These calculated values have been blurred a little, so none is exact

| formula | space group | case | method | remark | result |
|---|---|---|---|---|---|
| cubic Cu2O | Pn-3m | migration of the Br interstitial, cuprite, singly negative | approximate r²SCAN | The lowest form's or the saddle's largest moves, in the smaller cell and then in HSE06, add up to over 0.8 Å, so HSE06's value is less sure | migration barrier (in all three dimensions) 1.03 eV |
| hexagonal AlN | P63mc | migration of the Zr interstitial, wurtzite, doubly positive | approximate r²SCAN | - | migration barrier (within the (0 0 1) plane) 1.83 eV |
| SnO | P4/nmm | N migration by the interstitial mechanism, tetragonal, charge -1 | approximate r²SCAN | In r2SCAN a form with the displaced host atom further from the guest, or the host further rearranged, lies up to 0.5 eV below the lowest compact form | migration barrier (within the (0 0 1) plane) 1.57 eV |
| monoclinic ZrO2 | P21/c | migration of the Ge interstitial, monoclinic, net charge 0 | approximate r²SCAN | - | migration barrier (within the (1 0 0) plane) 2.86 eV |
| rhombohedral LaAlO3 | R-3c | migration of the Ti interstitial, rhombohedral, net charge +4 | approximate r²SCAN | In r2SCAN a form with the displaced host atom further from the guest, or the host further rearranged, lies up to 0.3 eV below the lowest compact form | migration barrier (in all three dimensions) 2.87 eV |
| cubic SiC | F-43m | migration of the Al interstitial, 3C, triply positive | approximate r²SCAN | - | migration barrier (in all three dimensions) 2.84 eV |